{"formula": "tetragonal MgAl2GeN4", "sg": "I-42m", "case": "H_i defect", "xc": "an ML model of the study of a defect (r2SCAN, against HSE06's band edges)", "remark": "further charges may be stable", "defect's formation energy in mid-gap, under the growth that favours it [eV]": 1.59}